Predictions of a model fitted to DFT (not first-principles results).

ML-r²SCAN gives RaMg2O3 (Immm) a polaron binding energy for electrons of 125 meV.

ML-r²SCAN gives PbCs₄O₄ (P-1, triclinic) (absolute temperature 300 K) a median velocity of the phonons responsible for heat conduction of 1.3 km/s.